glassy Ga–Ge–S (11 at.% Ga, 12 at.% Ge and 77 at.% S)
functional: ML-DFT-HSE06
remark: a learned potential made the glass
estimated gap without tail states: 2.63 eV

H28C25INO4 (01-1) surface (space group P1, #1)
functional: ML-r2SCAN+rVV10
ionization potential: 5.22 eV

CoBa2N2 (space group C2/m, #12), K_{Ba}
functional: ML-DFT-HSE06
remark: further charges may be stable
transition level above valence band (0/-1): 0.21 eV

glassy GaSnWGeOx (Ga:Sn:W:Ge = 45:22:17:16)
functional: ML-r2SCAN+rVV10
remark: a learned potential made the glass
Young's modulus: 83 GPa

GaN/In0.0625Al0.9375N on Al0.625Ga0.375N(0001)
functional: ML-HSE06 + spin-orbit coupling
remark: this method failed a lab check
electron barrier from the first layer into the second: 0.99 eV

Al4TcC4 (space group P6_3/mmc, #194)
functional: ML-DFT-r2SCAN
estimated band gap: 0.00 eV

amorphous Zr91Mg5Ge4 oxide
functional: ML-r2SCAN+rVV10
remark: a learned potential made the glass
density: 5.41 g/cm³

Ho2MgIn2Sn2Hg2 (space group P-42m), (101) surface
functional: ML-r2SCAN+rVV10
surface energy: 0.93 J/m²

glassy NbSrOx (Nb:Sr = 71:29)
functional: ML-r2SCAN+rVV10
remark: a learned potential made the glass
density: 4.52 g/cm³

CoAl(110) on Zr-terminated ZrB2(0001)
functional: ML-r2SCAN+rVV10
remark: this method failed a lab check
work of separation: 4.47 J/m²

AuMoBiSnO6 (011) surface (space group P2_1/c, #14)
functional: ML-DFT-r2SCAN
ionization potential: 5.77 eV

Lu3Si on a-ZrO2
functional: ML-DFT-r2SCAN
remark: a learned potential made the glass
unrelaxed work of separation: 4.55 J/m²

AlAg2BS4 (space group I-4, #82)
functional: ML-DFT-r2SCAN
bulk modulus: 83 GPa

Cd3Sb5O15 (space group P4/mbm, #127), V_{O}×, O-rich
functional: ML-DFT-r2SCAN
defect formation energy: 2.24 eV

Os4K11O24 (space group I4_1/a, #88)
functional: ML-DFT-r2SCAN
hole mass: 36 m_e

Ta2NbRh9 (space group P1)
functional: ML-DFT-r2SCAN
estimated band gap: 0.00 eV

largely disordered BaRu on a-Al2O3, with 7 interfacial O atoms per nm²
functional: ML-DFT-r2SCAN
remark: a learned potential made the glass; this method failed a lab check
effective work function: 3.12 eV

C21H15NO3 (1-10) surface (space group P-1, #2)
functional: ML-DFT-r2SCAN
surface energy: 0.06 J/m²

Tb4Sr3O9 (space group R32, #155)
functional: ML-DFT-r2SCAN
remark: without LO-TO splitting
top optical phonon: 642 cm⁻¹

ZrAg2Se2S (space group C2/m, #12)
functional: ML-DFT-r2SCAN
shear modulus: 13.7 GPa

glassy SiYOx (Si:Y = 97:3)
functional: ML-DFT-r2SCAN
remark: a learned potential made the glass
estimated gap with tail states: 5.25 eV

AuCu7 (space group Fm-3m, #225), V_{Au}×, Au-rich
functional: ML-DFT-r2SCAN
defect formation energy: 1.42 eV

Sr2Ca2S2TeSe (space group P3m1)
functional: ML-DFT-r2SCAN
remark: without LO-TO splitting
top optical phonon: 274 cm⁻¹

Mo12Mg6RaS24O10 (space group P6_3mc, #186)
functional: ML-DFT-HSE06
electronic permittivity: 6.97